Surrogate-model predictions

Compound  Symmetry  Case  Theory  Remark  Result
beta-Ga2O3  -  complex of C on the Ga site and a Ga vacancy  estimated HSE06  shallow levels aren't counted  ε(+2/+1) above the valence band maximum 1.2 eV
silicon  -  bismuth atom occupying a silicon site next to a Fe_i interstitial  ML-predicted HSE06  shallow levels aren't counted  thermodynamic charge transition level (+2/+1) from the valence band 0.33 eV
3C-SiC  -  complex of Be replacing a Si atom and a P atom occupying a Si site  ML-HSE06  shallow levels aren't counted  (0/-1) level measured from the valence band maximum 0.82 eV
theta-Al2O3  C2/m  Te_O-V_Al complex  ML-estimated HSE06  shallow levels aren't counted  E(+1/0) − E_VBM 2.23 eV